Surrogate-model predictions

## V(110) on AlN(11−20) (wurtzite structure)
surrogate r2SCAN+rVV10 results
remark: this method failed its lab check
work of separation: 2.96 J/m²

## P6$_{3}$/mmc Ru$_{2}$B$_{3}$(10$\bar{1}$1)/Pca2$_{1}$ PtGeSe(010) interface
surrogate r2SCAN+rVV10 results
remark: this method failed a lab check: work of separation
work of separation: 1.89 J/m²

## Sr(001) in contact with HfSiO$_{4}$(101)
surrogate r2SCAN+rVV10 results
remark: this method failed a lab check: a work of adhesion's change between two substrates
work of separation: 1.43 J/m²

## Pnma NiGe(101)/F$\bar{4}$3m ZnSe(110) interface
surrogate r2SCAN+rVV10 results
remark: this method failed a lab check: work of separation
work of separation: 1.04 J/m²

## I4/mmm VNi$_{3}$(112)/P6$_{3}$/mmc TaS$_{2}$(0001) interface
surrogate r2SCAN+rVV10 results
work of separation: 2.25 J/m²

## Pm$\bar{3}$m TmAu(100)/Pnma SrNbO$_{3}$(010) interface
surrogate r2SCAN+rVV10 results
work of separation: 2.34 J/m²

## Pm$\bar{3}$m LaZn(110)/Cmc2$_{1}$ Mg$_{2}$PN$_{3}$(100) interface
surrogate r2SCAN+rVV10 results
remark: this method failed a lab check: work of separation
work of separation: 1.49 J/m²

## Ag(001) in contact with Sr-terminated SrVO$_{3}$(001)
surrogate r2SCAN+rVV10 results
remark: this method has passed no lab check, and failed one on pairs that react
work of separation: 0.86 J/m²

## F-43m AlSb(111)B on P63/mmc Li3P(0001)
surrogate r2SCAN+rVV10 results
work of separation: 1.22 J/m²

## Re(0001) in contact with Ca-terminated CaZrO$_{3}$(010)
surrogate r2SCAN+rVV10 results
remark: this method failed a lab check: a work of adhesion's change between two substrates
work of separation: 1.13 J/m²

## I4/mmm TiGa3(001) on P4/nmm BaHCl(001)
surrogate r2SCAN+rVV10 results
remark: this method failed a lab check: work of separation
work of separation: 0.52 J/m²

## I4/mmm TiAl$_{3}$(001)/P2$_{1}$3 RhSi(100) interface
surrogate r2SCAN+rVV10 results
work of separation: 3.31 J/m²

## K(110) on HfO2(100) (polar orthorhombic hafnia structure)
surrogate r2SCAN+rVV10 results
remark: this method failed a lab check: a work of adhesion's change between two substrates
work of separation: 0.82 J/m²

## Pm$\bar{3}$m TiTc(110)/Cmcm Zr$_{3}$AlN(001) interface
surrogate r2SCAN+rVV10 results
work of separation: 3.74 J/m²

## P63/mmc Zr2InN(0001) on Pm-3m CuAu3(111)
surrogate r2SCAN+rVV10 results
work of separation: 3.68 J/m²

## Fm$\bar{3}$m YN(100)/Cmce Bi$_{2}$TeO$_{6}$(010) interface
surrogate r2SCAN+rVV10 results
work of separation: 1.85 J/m²

## AgMg(110) in contact with PdSi(011)
surrogate r2SCAN+rVV10 results
remark: this method has passed no lab check, and failed one on pairs that react
work of separation: 2.25 J/m²

## Pnma NaMgF3(001) on Cmcm Gd3NbO7(100)
surrogate r2SCAN+rVV10 results
work of separation: 1.48 J/m²

## I4/mmm Bi$_{2}$O$_{2}$Se(101)/F$\bar{4}$3m ZnS(111)A interface
surrogate r2SCAN+rVV10 results
work of separation: 0.59 J/m²

## Pm$\bar{3}$m YPd$_{3}$(110)/I4/mcm Ir$_{3}$Si(001) interface
surrogate r2SCAN+rVV10 results
work of separation: 3.79 J/m²

## Ce(001) in contact with B-terminated NbB$_{2}$(0001)
surrogate r2SCAN+rVV10 results
remark: this method has passed no lab check, and failed one on pairs that react
work of separation: 4.51 J/m²

## Fm$\bar{3}$m Ag(100)/Fm$\bar{3}$m Li$_{2}$S(111) interface
surrogate r2SCAN+rVV10 results
remark: this method failed a lab check: work of separation
work of separation: 0.55 J/m²

## P$\bar{3}$1c Ti$_{3}$O(10$\bar{1}$0)/I4$_{1}$/amd NbBO$_{4}$(110) interface
surrogate r2SCAN+rVV10 results
remark: this method failed a lab check: work of separation
work of separation: 2.76 J/m²

## I4/mmm TiAl$_{3}$(101)/Pnma ThS$_{2}$(011) interface
surrogate r2SCAN+rVV10 results
remark: this method failed a lab check: work of separation
work of separation: 1.7 J/m²